# Values estimated by a neural network (not first-principles results)

Sc₃RuC₄/ZnSe(001) Schottky junction by ML-r²SCAN => interface energy per unit area -0.83 J/m^2
V₂CoPd₉ in P4/mmm by ML-r²SCAN => Drude plasma frequency 3.18 eV
Sc₄N₅Cl₂ in C2/m, (201) slab by ML-r²SCAN => workfunction 4.09 eV
Pd₆Cd₂Sb in Cmmm, (010) slab by an ML model of the study of adsorption in HSE06 (starting from r²SCAN's structures) => E_ads(H) from HSE06 -0.40 eV
glassy SiSbSe (atomic ratio Si:Sb:Se = 20:12:68) by ML-r²SCAN+D3 (remark: a learned potential made the glass) => formation energy per atom -0.31 eV atom⁻¹
monolayer SnS on Nb2CS2 by ML-r²SCAN+rVV10 with HSE06 band edges (remark: this method failed a lab check) => Schottky barrier Φn 1.90 eV
glassy Ga₂₁.₃B₁₅.₁Zn₄.₅O₅₉.₁ by ML-r²SCAN+rVV10 (remark: a learned potential made the glass) => ρ 4.13 g/cm³
InTaWAsSe₂ in P3m1 by ML-r²SCAN+rVV10 => shear modulus 31.5 GPa
amorphous La64As20Mg16 oxide by ML-r²SCAN (remark: a learned potential made the glass) => formation energy per atom -3.16 eV atom⁻¹
Sr₂ZnNi in P4/mmm, (103) slab by ML-r²SCAN+rVV10 => surface energy γ 0.61 J/m^2
Rb₂ZnSnF₆ in Fm3̄m by ML-HSE06 => estimated E_gap 4.59 eV
La(N₃)F₂ in P2₁/m by ML-HSE06 => estimated E_gap 6.02 eV
PdCrON in Pca21 by ML-HSE06 => estimated E_gap 0.00 eV
Li₂Zr₃Ta₂C₄S₂ in P3̄m1, (0001) slab by ML-r²SCAN => surface energy γ 0.38 J/m^2
a-Al₂O₃/Y₃Tl interface by ML-r²SCAN (remark: a learned potential made the glass) => unrelaxed work of adhesion 3.30 J/m^2
Ba₇Sr₁₄MgZn₃Rh₇O₃₉ in Pm by ML-r²SCAN and HSE06 => high-frequency dielectric constant 5.32